Surrogate-model predictions

According to ML-estimated r2SCAN+rVV10, a film of cubic ZrIr3 (100) on tetragonal NbPd3 (001) has a separation work of 7.45 J m-2. At the ML-estimated r2SCAN+rVV10 level, a film of orthorhombic LiB3O5 (100) on orthorhombic GdAlO3 (001) shows a separation work of 2.11 J m-2. According to ML-estimated r2SCAN+rVV10, P42/mnm MoO2(100) on P-3m1 BaMg2Sb2(0001) (remark: this method failed a lab check: work of separation) has a separation work of 0.97 J m-2. According to ML-estimated r2SCAN+rVV10, Ru (0001) on a litharge-type SnO (001) substrate (remark: this method failed a lab check: a work of adhesion's change between two substrates) has an ideal work of separation (W_sep) of 1.85 J m-2.